Estimated by a model fitted to DFT

Q: What does ML-estimated r²SCAN+rVV10 give for Fm-3m TbAs(100) on P6/mmm ScB2(0001)?
A: The work of interfacial separation is 2.26 J m⁻².

Task: estimate the ML-estimated r²SCAN+rVV10 result for a rhombohedral ZnTiO3 (10-14)/rhombohedral GaF3 (10-14) junction.
Answer: work of interfacial separation 1.72 J m⁻²

Task: estimate the ML-estimated r²SCAN+rVV10 result for a spinel ZnAl2S4 (110)/cubic GeTe (110) junction.
Answer: work of interfacial separation 0.54 J m⁻²

Task: estimate the ML-estimated r²SCAN+rVV10 result for Fm-3m Cu(100) on Pm-3m CsBr(110) (remark: this method failed a lab check: work of separation).
Answer: work of interfacial separation 0.46 J m⁻²

Q: What does ML-estimated r²SCAN+rVV10 give for a fcc Pt (111)/L-Mg2NF (100) junction (remark: this method failed a lab check: work of separation)?
A: The work of interfacial separation is 2.06 J m⁻².

Q: What does ML-estimated r²SCAN+rVV10 give for Fm-3m Ag(111) on Pm-3m CoAl(111)?
A: The work of interfacial separation is 2.7 J m⁻².

Task: estimate the ML-estimated r²SCAN+rVV10 result for a rhombohedral NaYS2 (0001)/tetragonal ThOS (001) junction.
Answer: work of interfacial separation 0.3 J m⁻²

Task: estimate the ML-estimated r²SCAN+rVV10 result for a tetragonal TaMoN (001)/hexagonal NbN (10-12) junction.
Answer: work of interfacial separation 2.86 J m⁻²

Q: What does ML-estimated r²SCAN+rVV10 give for a cubic LaPb3 (110)/tetragonal Ti3Ge (110) junction?
A: The work of interfacial separation is 1.98 J m⁻².

Task: estimate the ML-estimated r²SCAN+rVV10 result for a rock-salt ThP (100)/B2 PrMg (100) junction.
Answer: work of interfacial separation 1.48 J m⁻²

Task: estimate the ML-estimated r²SCAN+rVV10 result for a fcc Cu (100)/tetragonal TiAl (101) junction.
Answer: work of interfacial separation 3.69 J m⁻²

Task: estimate the ML-estimated r²SCAN+rVV10 result for P-6m2 MoP(10-10) on Im-3m Li(111).
Answer: work of interfacial separation 2.47 J m⁻²

Task: estimate the ML-estimated r²SCAN+rVV10 result for a cubic Ba3SnO (100)/hexagonal NiSb (10-10) junction.
Answer: work of interfacial separation 1.55 J m⁻²

Q: What does ML-estimated r²SCAN+rVV10 give for a fcc Th (111)/hexagonal HfB2 (0001) junction?
A: The work of interfacial separation is 4.38 J m⁻².

Q: What does ML-estimated r²SCAN+rVV10 give for a L21 Co2MnAl (111)/cubic Mo3Si (100) junction?
A: The work of interfacial separation is 4.86 J m⁻².

Q: What does ML-estimated r²SCAN+rVV10 give for a cubic AlAs (110)/orthorhombic NiFe2O4 (100) [spinel (110)] junction?
A: The work of interfacial separation is 1.98 J m⁻².